Rough figures, taken from calculations and perturbed at random

approximate HSE06 predicts that mobile interstitial Cr in charge state 0 in BeO (wurtzite, unpaired electrons: 4) has a migration energy (in all three dimensions) of 1.82 eV.

approximate HSE06 predicts that Hf substituting for In next to Zn substituting for Ga in crystalline InGaZnO4, with Ga and Zn ordered in rows has a complex binding energy for total charge +1 of -0.18 eV.

approximate HSE06 gives Al on the Zr sublattice and the Ca-on-Zr substitution side by side in monoclinic ZrO2 (remark: the host may rearrange around Al_Zr–Ca_Zr(0); the host may rearrange around Ca_Zr(0)) a E_B (neutral) of 1.7 eV.

approximate HSE06 gives In at a Si site paired with Sn on the Si site in diamond cubic Si a binding energy associated with In_Si(0) + Sn_Si(0) → In_Si–Sn_Si(0) of 0.47 eV.

approximate HSE06 gives As on the Si sublattice as a nearest neighbour of an empty Ge lattice site in zinc-blende SiGe (an ordered alloy) (remark: As_Si–v_Ge(0) can rearrange into a lower defect; As_Si–v_Ge(-1) can rearrange into a lower defect) a position of the 0/-1 level above the VBM of 0.45 eV.

approximate HSE06 predicts that a nearest-neighbor pair of a boron atom occupying a gallium site and arsenic replacing a nitrogen atom in wurtzite GaN has a pair binding energy for a Fermi level at mid-gap of 1.16 eV.

approximate HSE06 gives Mg on Al's site next to a vacancy of Al in alpha-Al2O3 (R-3c) (remark: Mg_Al–v_Al(0) can rearrange into a lower defect; Mg_Al–v_Al can rearrange into a lower defect; the host may rearrange around v_Al(+1); v_Al can rearrange into a lower defect) an energy lowering upon pairing, Mg_Al(-1) + v_Al(+1) → Mg_Al–v_Al(0) of 0.68 eV.

approximate HSE06 predicts that one Zn atom in place of a host Ga atom adjacent to the V_Ga defect in monoclinic Ga2O3 (remark: Zn_Ga–v_Ga(+2) can rearrange into a lower defect; the host may rearrange around Zn_Ga–v_Ga(+2); Zn_Ga–v_Ga can rearrange into a lower defect; v_Ga(+2) can rearrange into a lower defect; the host may rearrange around v_Ga(+2); v_Ga can rearrange into a lower defect) has a complex binding energy with E_F at the host's own trapped hole's level of 0.43 eV.

approximate HSE06 gives a single W atom replacing Hf next to the Si_Hf substitutional defect in monoclinic HfO2 (P21/c) a transition level above valence band (-1/-2) of 4.92 eV.

approximate HSE06 predicts that a single H interstitial directly beside the Zr_Y substitutional defect in bixbyite Y2O3 has a 0/-1 level relative to the VBM of 5.13 eV.

approximate HSE06 predicts that a missing Al atom beside a B atom occupying an Al site in wurtzite AlN (remark: B_Al–v_Al can rearrange into a lower defect) has a (+1/0) level measured from the valence band maximum of 0.98 eV.

approximate r2SCAN gives interstitial H in the +1 charge state in HfSiO4 (I41/amd) (zircon-type) a hopping barrier for long-range diffusion (along [0 0 1]) of 0.34 eV.